# Neural-network predictions for possibly hypothetical materials

With ML-r2SCAN+rVV10, we obtain for ZnCo2Te6 [R-3, rhombohedral] a bulk modulus B of 61 GPa.
Calculations on Ti2MoPb [P4/mmm, tetragonal] with ML-DFT (LDA) yield a bulk modulus B of 152 GPa.